# Output of a DFT surrogate for materials that may not exist (not calculations)

| formula | theory | remark | separation work [J/m²] |
|---|---|---|---|
| CoAl(110) on RuSi(110) (caesium chloride structure) | ML-r2SCAN+rVV10 | this method failed a lab check | 3.85 |
| film of Cd(0001) on Ta-ended TaN(0001) (tungsten carbide structure) | ML-r2SCAN+rVV10 | this method failed a lab check | 3.04 |
| TiAl(101) on MoN(0001) (δ-MoN structure) | ML-r2SCAN+rVV10 | this method failed a lab check | 4.80 |
| film of Co(0001) on In₂O₃(0001) (corundum structure) | ML-r2SCAN+rVV10 | this method failed a lab check | 1.44 |
| film of Na(110) on LaScO₃(100) (orthorhombic perovskite type) | ML-r2SCAN+rVV10 | this method failed a lab check | 0.64 |
| film of Ir(001) on TaC(001) (rock salt type) | ML-r2SCAN+rVV10 | this method failed a lab check | 4.20 |
| Cu3Au(111) on In2O3(110) (bixbyite structure) | ML-r2SCAN+rVV10 | this method failed a lab check | 1.48 |
| film of Pt(111) on Sn-ended Ti₂SnC(0001) (211 MAX type) | ML-r2SCAN+rVV10 | this method failed a lab check | 3.37 |
| film of RuAl(110) on TaN(101̄1) (ε-TaN structure) | ML-r2SCAN+rVV10 | this method failed a lab check | 3.52 |
| film of TiAl(101) on Li-ended LiAlO₂(101) (γ-LiAlO2 type) | ML-r2SCAN+rVV10 | this method failed a lab check | 1.06 |
| film of CoAl(110) on ZnWO₄(010) (wolframite type) | ML-r2SCAN+rVV10 | this method failed a lab check | 1.04 |
| film of In(101) on YF₃(001) (β-YF3 type) | ML-r2SCAN+rVV10 | this method failed a lab check | 0.44 |